crystal & space group & system & theory & specific surface energy [J/m²] \\
\hline
(13-1) CaLa4Rb2SbBi surface & C2/m & - & ML-r²SCAN & 0.4 \\
PrNdW2N6 & Pc & (010) surface & ML-r²SCAN & 1.5 \\